A: CuPtO3 has an ML-estimated thermal conductivity of 11 W/mK. A: Sb2PtO6F2 (P-3) has an ML-estimated thermal conductivity of 4.6 W/mK. A: K2IrO12W3 has an ML-estimated thermal conductivity of 2.1 W/mK. A: CuCeSCl2 has an ML-estimated thermal conductivity of 0.73 W/mK. A: HoZrN has an ML-estimated thermal conductivity of 47 W/mK. A: RhSbTi has an ML-estimated thermal conductivity of 14 W/mK. A: Te6Ag9Sb has an ML-estimated thermal conductivity of 0.14 W/mK. A: Sc1.1Yb0.9Si2O7 has an ML-estimated thermal conductivity of 7.5 W/mK.